Estimated by a model fitted to DFT

## YSi2(11-20) (P6/mmm) covered by HfSiS(001) (P4/nmm)
ML-r2SCAN+rVV10 results
W_sep: 0.61 J/m^2

## AgInO2(11-20) (R-3m) covered by Pr(0001) (P6_3/mmc)
ML-r2SCAN+rVV10 results
remark: this method failed a lab check: work of separation
W_sep: 2.82 J/m^2

## Fm-3m Pt(100) on I-42d AgInSe2(103)
ML-r2SCAN+rVV10 results
remark: this method failed a lab check: work of separation
W_sep: 2.31 J/m^2

## Cmcm Nb2B3(010) on P42/nmc Nb4O5(100)
ML-r2SCAN+rVV10 results
W_sep: 4.39 J/m^2